Machine-learning estimates, not calculations

Q: What does surrogate r²SCAN+rVV10 give for a Nb5Ge3(110)/rhombohedral InSe(0001) junction (remark: this method failed a lab check: work of separation)?
A: The work of interfacial separation is 1.78 J m-2.

Task: estimate the surrogate r²SCAN+rVV10 result for a Ta2Se(001)/Pt3Te4(0001) junction.
Answer: work of interfacial separation 0.47 J m-2

Q: What does surrogate r²SCAN+rVV10 give for a Pt6Si5(001)/LaOS(201) junction (remark: this method failed a lab check: work of separation)?
A: The work of interfacial separation is 1.22 J m-2.

Task: estimate the surrogate r²SCAN+rVV10 result for a Ho(0001)/Y5Ge3(10-10) junction.
Answer: work of interfacial separation 2.49 J m-2

Q: What does surrogate r²SCAN+rVV10 give for Fm-3m SrTe(100) on P3121 GeO2(10-11)?
A: The work of interfacial separation is 1.09 J m-2.

Q: What does surrogate r²SCAN+rVV10 give for a Pt(100)/TmAu(100) junction?
A: The work of interfacial separation is 5.21 J m-2.

Q: What does surrogate r²SCAN+rVV10 give for Zr(0001) in contact with Sc2Si2O7(110) (thortveitite type) (remark: this method failed a lab check: a work of adhesion's change between two substrates)?
A: The work of separation (WoS) is 1.62 J m-2.

Task: estimate the surrogate r²SCAN+rVV10 result for P-3m1 Ta2C(0001) on Pm-3m ZrRu(100).
Answer: work of interfacial separation 5.48 J m-2

Q: What does surrogate r²SCAN+rVV10 give for I4/mmm NbGa3(001) on I-42m Cu2CdSiTe4(103) (remark: this method failed a lab check: work of separation)?
A: The work of interfacial separation is 1.58 J m-2.

Task: estimate the surrogate r²SCAN+rVV10 result for Fm-3m Pt(111) on C2/c SrGa4O7(100) (remark: this method failed a lab check: work of separation).
Answer: work of interfacial separation 2.09 J m-2

Q: What does surrogate r²SCAN+rVV10 give for C2/m Nb2Se(001) on P4/mmm K2PtCl4(001) (remark: this method failed a lab check: work of separation)?
A: The work of interfacial separation is 0.58 J m-2.

Task: estimate the surrogate r²SCAN+rVV10 result for a MgPd(110)/Na2HgO2(110) junction (remark: this method failed a lab check: work of separation).
Answer: work of interfacial separation 1.69 J m-2

Task: estimate the surrogate r²SCAN+rVV10 result for I4/mcm Hf2Ge(211) on Fddd BaAu2P4(001) (remark: this method failed a lab check: work of separation).
Answer: work of interfacial separation 2.85 J m-2

Q: What does surrogate r²SCAN+rVV10 give for a TmAu(100)/PtTe2(0001) junction?
A: The work of interfacial separation is 2.14 J m-2.

Task: estimate the surrogate r²SCAN+rVV10 result for a LiAlSi(110)/Cu2O(110) junction.
Answer: work of interfacial separation 2.07 J m-2

Q: What does surrogate r²SCAN+rVV10 give for a MgGeN2(100)/AgAuF4(112) junction?
A: The work of interfacial separation is 1.6 J m-2.